{"formula": "amorphous Ti65Nb29Si6 oxide", "xc": "ML-r2SCAN with HSE06's shift", "remark": "a learned potential made the glass; this method failed a lab check", "predicted Tauc gap energy E_T [eV]": 4.08}
{"formula": "amorphous P2O5-Y2O3-Nb2O5 (24 mol% Y2O3 and 8 mol% Nb2O5, balance P2O5)", "xc": "ML-r2SCAN with HSE06's shift", "remark": "a learned potential made the glass; this method failed a lab check", "predicted Tauc gap energy E_T [eV]": 4.87}
{"formula": "amorphous Hf68Ta18Nb14 oxide", "xc": "ML-r2SCAN with HSE06's shift", "remark": "a learned potential made the glass; this method failed a lab check", "predicted Tauc gap energy E_T [eV]": 4.48}
{"formula": "amorphous Sr12As84Te4", "xc": "ML-r2SCAN with HSE06's shift", "remark": "a learned potential made the glass; this method failed a lab check", "predicted Tauc gap energy E_T [eV]": 1.05}